Estimated by a model fitted to DFT

Within ML-estimated r2SCAN+rVV10, MgAl₂Se₄ (0001) on top of LaOF (001) is found to have a work of separation of 0.28 J/m². Al (111) on top of Sr₂Sn (100) was studied in ML-estimated r2SCAN+rVV10 (remark: this method failed a lab check: work of separation), where its work of separation equals 1.09 J/m². Within ML-estimated r2SCAN+rVV10, F-43m TiPtGe(110) on P42/mnm MnF2(100) is found to have a work of separation of 1.3 J/m². Within ML-estimated r2SCAN+rVV10, YSi (001) on top of Sr (101̄1) is found to have a work of separation of 1.26 J/m².